AlCsLa$_{2}$Se$_{4}$ in P6$_{3}$/mmc was studied in ML-HSE06, where its estimated least direct gap equals 1.44 eV.

La3ScS6 in P21/m was studied in ML-r²SCAN, where its estimated least direct gap equals 1.30 eV.

Within ML-HSE06, Co$_{3}$MnTe$_{4}$ in Cm is found to have an estimated least direct gap of 1.23 eV.

Ca$_{2}$MgNi$_{3}$O$_{6}$ in P-3m1 was studied in ML-r²SCAN, where its estimated least direct gap equals 2.76 eV.